Estimated by a model fitted to DFT

Compound & Space group & Case & Theory & Result \\
\hline
monoclinic HfO2 & - & substitutional Te on the O site with one N atom in place of a host O atom as its nearest neighbour & estimated HSE06 & fixed-charge binding energy (q = +7) 0.76 eV \\
h-BN & #194 & pair made of the vanadium interstitial and the vanadium interstitial & ML-estimated HSE06 & association energy (energy released on pairing) for n-type limit, EF = Ec 1.72 eV \\
β-Ga2O3 & - & nearest-neighbour pair of a single Mo atom replacing Ga and Li at a site normally held by Ga & ML-HSE06 & Fermi-level-dependent binding energy at mid-gap 1.87 eV \\
diamond & - & Cl_C-O_i complex & ML-estimated HSE06 & fixed-charge binding energy for Cl_C(+2) + O_i(0) → Cl_C–O_i(+2) 2.33 eV \\
silicon & - & gold at a silicon site beside aluminum substituting for silicon & ML-estimated HSE06 & binding energy (attraction positive) for Al_Si(-1) + Au_Si(+1) + h⁺ → Al_Si–Au_Si(+1) 1.27 eV \\
α-Al2O3 & - & nearest-neighbor pair of a nitrogen atom occupying an oxygen site and iron replacing an aluminum atom & surrogate HSE06 & defect-pair binding energy for Fe_Al(+1) + N_O(+3) → Fe_Al–N_O(+4) -0.02 eV \\
zinc-blende GaSb & - & nearest-neighbor pair of O on the Sb site and C on the Ga site & ML-estimated HSE06 & fixed-charge binding energy (q = -1) 1.1 eV \\
3C-SiC & - & 1NN complex of an extra Fe atom between lattice sites with a single F atom replacing Si & ML-predicted HSE06 & binding energy, neutral complex from neutral partners 2.81 eV \\
bixbyite In2O3 & - & complex of Ti occupying one In site and substitutional As on the In site at nearest-neighbour separation & ML-predicted HSE06 & binding energy with the Fermi level at mid-gap -0.34 eV \\
wurtzite BeO & P63mc & complex of substitutional Cu on the Be site and the Ca-on-Be substitution at nearest-neighbour separation & surrogate HSE06 & binding energy with the Fermi level at the valence band's top 0.03 eV \\
rutile SnO2 & P42/mnm & Ti occupying one Sn site paired with Ga occupying one Sn site at nearest-neighbour distance & ML-HSE06 & E_B (neutral) 0.34 eV \\
baddeleyite (ZrO2) & - & one Na atom in place of a host Zr atom in the first coordination shell of a single P atom replacing O & ML-predicted HSE06 & complex binding energy with E_F at the host's own trapped hole's level 2.71 eV \\
hexagonal La2O3 & P-3m1 & Mg on La's site next to interstitial Cr & ML-HSE06 & fixed-charge binding energy (q = +5) 1.44 eV \\
B4 ZnO & - & sodium atom occupying a zinc site paired with phosphorus substituting for zinc & ML-predicted HSE06 & binding energy (positive if they attract) (Na_Zn(-1) + P_Zn(+1) → Na_Zn–P_Zn(0)) 0.81 eV \\
In0.5Ga0.5As, with In and Ga in alternate (001) planes (the real alloy is mostly random) & - & complex of a niobium atom occupying a gallium site and a cobalt atom at an interstitial site & ML-estimated HSE06 & binding energy when E_F lies at the valence band's top -0.48 eV \\
HfZrO4 & Pc & vacant Zr site paired with a F_i interstitial, an ordered alloy & ML-predicted HSE06 & energy lowering upon pairing, v_Zr(-2) + F_i(-1) → v_Zr–F_i(-3) 1.53 eV \\
hexagonal GaN & - & interstitial Ga and a single Re atom replacing Ga side by side & ML-predicted HSE06 & binding energy (positive if they attract) (between neutral defects) 2.62 eV \\
zinc-blende GaP & F-43m & Be_Ga-C_P pair & surrogate HSE06 & complex binding energy with E_F at the valence band's top -0.38 eV \\
α-quartz SiO2 & - & Re-on-Si substitution paired with a vacancy on the O sublattice at nearest-neighbour distance & ML-estimated HSE06 & binding energy at E_F = the conduction band's bottom 1.73 eV \\
2H-WSe2 & P63/mmc & Mg_W-Zr_W pair & estimated HSE06 & binding energy of the -1 complex 0.82 eV \\
β-Si3N4 & - & B on Si's site next to Re on Si's site & ML-predicted HSE06 & E_B (neutral) 2.91 eV \\
wurtzite AlN & - & Se at a site normally held by N with a single Sn atom replacing Al as its nearest neighbour & ML-HSE06 & neutral binding energy 2.16 eV \\
zinc-blende GaAs & - & complex of C replacing an As atom and substitutional Sc on the Ga sublattice & ML-HSE06 & binding energy (positive if they attract) (Fermi level at mid-gap) 0.19 eV \\
InGaZnO4 & P2/m & one Ag atom in place of a host In atom adjacent to the Hf_Ga substitutional defect, an ordered alloy & ML-predicted HSE06 & binding energy (positive if they attract) (Ag_In(0) + Hf_Ga(+1) → Ag_In–Hf_Ga(+1)) 0.19 eV \\